Estimated by a model fitted to DFT

formula, space group, system, functional, result
α-quartz SiO2, P3_221, "vacancy-assisted diffusion of substitutional P on O sites, singly negative", ML-HSE, migration barrier 4.98 eV
bixbyite In2O3, -, Cu-on-In substitution complexed with Li at an interstitial site (Cu_In–Li_i), surrogate HSE, binding energy (positive if they attract) (Cu_In(+1) + Li_i(+1) → Cu_In–Li_i(+2)) 0.02 eV